Estimates, from a fitted model

ML-estimated Young's modulus [GPa]
chromium iron germanide CrFeGe, 161
Co0.78Ni0.22, 224
TlNa3P3O, 43.0
vanadium molybdenum silicide V2.54Mo0.46Si, 288
lithium samarium silicide LiSmSi (P-62m, no. 189), 109
Fe2B4S, 324
intermetallic Fe0.4Co0.6Al3, 191
Zr2Al0.9Bi0.1C, 220
intermetallic La2Al12Ni, 119
Tm2Na3SiB7O17, 106
Eu2Pt2O7, 201
cerium tin carbide Ce2SnC, 85
intermetallic NbVCu, 177
intermetallic Al7Pd14Au5, 167
chromium arsenide Cr5As3, 141
lithium strontium germanide Li2SrGe, 54
Dy0.9Nd0.1, 56
intermetallic V6Al5, 204
intermetallic Fe7Rh9, 204
intermetallic NbNi2, 216
intermetallic LiNi4Au, 160
Ti0.5Zr0.5B2, 547
lutetium holmium vanadium oxide Lu0.65Ho0.35VO4, 144
TaNbBi2O8, 133
tantalum iron gallium germanide Ta0.33Fe0.22Ga0.4275Ge0.0225, 235
Yb2Se2O7, 109
intermetallic BeNi0.9Co0.1, 224
Co2SiH2O5, 101
praseodymium gallium silicide PrGa1.6Si0.4, 131
Pa-3 HfAs2O7, 114
BaGa4Te7, 42.1
SrGeZn, 84